| Crystal | Space group | Theory | Bulk over shear modulus |
|---|---|---|---|
| beta-BaZrF6 | - | ML-r²SCAN | 2.47 |
| Hf3VIr12 | P4/mmm | ML-r²SCAN | 1.67 |
| Ba3SrGa | Cmcm | ML-r²SCAN | 1.55 |
| Ba2Fe3HNb6O22 | P-1 | ML-r2SCAN+U | 1.97 |
| Sc2Pd2In3 | C2/m | ML-r²SCAN | 2.58 |
| ScPtAg4 | P-6m2 | ML-r²SCAN | 3.49 |
| ScCoAl4 | Pmma | ML-r²SCAN | 1.44 |
| SrCaNSi3 | P-3m1 | ML-r²SCAN | 1.45 |
| BaSr2In2Sb4 | P4/mmm | ML-r2SCAN+rVV10 | 2.22 |
| Y4BeTe3 | Cmmm | ML-r2SCAN+rVV10 | 1.69 |
| C14H8Rh6Ni2 | C2/c | ML-r2SCAN+rVV10 | 2.24 |
| PdZnIn | Pnma | ML-r²SCAN | 3.49 |
| CuOs4As12 | Im-3 | ML-r²SCAN | 1.83 |
| Bi2MgF8 | C2/m | ML-r²SCAN | 2.70 |
| RbAgSnC4O8 | C222 | ML-r²SCAN | 2.74 |
| C13H12BrN3O4 | Cc | ML-r2SCAN+rVV10 | 2.53 |
| Sc3FeMn8 | P4/mmm | ML-r²SCAN | 1.204 |
| EuIn | P-3m1 | ML-r²SCAN | 1.86 |
| Sr3MgTi | Immm | ML-r²SCAN | 1.84 |
| Sr2Fe2CuAs2S2 | I-4m2 | ML-r²SCAN | 1.81 |
| Np2Sn7Pt | I4mm | ML-r²SCAN | 2.85 |
| Ca4Co2IrCu | P4/mmm | ML-r²SCAN | 1.87 |
| LaAu2SnAl | P4/nmm | ML-r²SCAN | 2.69 |
| Sc3Mn2RhGe3 | Amm2 | ML-r²SCAN | 1.55 |
| Hf3Sn | Pm-3m | ML-r²SCAN | 2.13 |
| Mg12Zn2Ag5Au5 | P1 | ML-r²SCAN | 2.50 |
| BaZr3NbAl2Pt2 | P1 | ML-r²SCAN | 2.27 |
| Zr6ScFe4CuRh4 | P3m1 | ML-r²SCAN | 3.06 |
| CuHf3Se8 | Cm | ML-r2SCAN+U | 2.00 |
| In2NiPdCu2Ge2 | P-4m2 | ML-r²SCAN | 5.31 |
| Zr2MnAl3 | P63/mmc | ML-r²SCAN | 1.227 |
| KScHW2O7 | P21/m | ML-r2SCAN+U | 2.11 |